Calculated results with some random noise added

At the approximate r2SCAN level, interstitially diffusing K with charge +1 in La2O3 in P-3m1 (hexagonal) shows a migration enthalpy (within the (0 0 1) plane) of 1.17 eV.

According to approximate r2SCAN, interstitial Sb carrying total charge +5 in TiO2 (anatase) (remark: In r2SCAN a form with the displaced host atom further from the guest, or the host further rearranged, lies up to 0.4 eV below the lowest compact form) has a migration barrier (in all three dimensions) of 2.28 eV.

At the approximate HSE06 level, mobile interstitial Pt, q = 0 in Hf0.5Zr0.5O2 in hafnia's polar orthorhombic form, with Hf and Zr in alternate (001) planes shows a migration barrier (along [1 0 0]) of 1.38 eV.

According to approximate r2SCAN, the Ca interstitial carrying total charge +2 in Cu2O in Pn-3m (cuprite) has a migration barrier (in all three dimensions) of 0.27 eV.